PtPdSb(100) (F$\bar{4}$3m, No. 216); ML-RPBE; RPBE adsorption energy of C: 3.72 eV